Sample: MnCr2Se4. Known ML-estimated thermal conductivity: 3.9 W/(m K).
LiBeBi's ML-estimated total thermal conductivity is 12 W/(m K).
Mg2Si0.03Ge0.97 / ML-estimated thermal conductivity / 5.8 W/(m K)
Panel (b): KNdTi2O6, room-temperature ML-estimated thermal conductivity 0.018 W/(cm K).
LiMgSi has an ML-estimated thermal conductivity k of 7.0 W m⁻¹ K⁻¹ at room temperature.
The ML-estimated thermal conductivity of EuCu0.25Ni0.75Sb has a value of 6.2 W/m·K.
Moreover, LiNa3(RuO3)2 has an ML-estimated thermal conductivity of 3.80 W/(m K).
Furthermore, MnCl2O6 exhibits an ML-estimated total thermal conductivity of 3.85 W/m·K.
In what follows, the ML-estimated thermal conductivity of ZnSnP0.4As1.6 is taken as 2.97 W/(m K).
NaTb(MoO4)2 — ML-estimated thermal conductivity: 0.0279 W/(cm K)
Regarding ZnSnPSb, its ML-estimated thermal conductivity is 22 W/(m K).
Using Y0.45Eu0.55Pt3S4? Its ML-estimated total thermal conductivity is 4.1 W/(m K).